crystal & space group & case & theory & remark & result \\
\hline
Fe2P-structured Pd$_{2}$Si(11−21) covered by Bi(0001) & - & - & ML-r²SCAN+rVV10 & this method failed a lab check & interfacial work of separation 1.12 J/m² \\
CuH$_{16}$O$_{8}$Se$_{16}$V$_{4}$ & P-1, triclinic & - & ML-r²SCAN+rVV10 & - & hole effective mass 7.1 m_0 \\
SrAgAsS4 & P21/m & - & ML-r2SCAN & - & hole effective mass 1.19 m_0 \\
CuLiNaP & Pmn2$_{1}$, orthorhombic & - & ML-HSE06 & - & electronic part of the relative permittivity (ε$_{el}$) 7.72 \\
orthorhombic perovskite-structured NaTaO$_{3}$(010) covered by Co(0001) & - & - & ML-r²SCAN+rVV10 & this method failed a lab check & interfacial work of separation 0.72 J/m² \\
melt-quenched amorphous Ge$_{2}$S$_{75}$Sb$_{23}$ & - & - & an ML model of a learned potential & - & ρ$_{mass}$ 3.30 g/cm³ \\
PdHfO4 & P2/m & - & ML-r²SCAN, quasi-harmonic to first order & - & direction-averaged linear expansion coefficient α$_{L}$(300 K) computed with the r2SCAN functional 4.2 ×10⁻⁶ K⁻¹ \\
HfTiO4 & Pca21 & interstitial H & an ML model of the study of a defect (r²SCAN, against HSE06's band edges, with one trapped carrier's self-interaction removed) & further charges may be stable & defect formation energy E$_{f}$ (E$_{F}$ at midgap, most favorable chemical potentials) 0.17 eV \\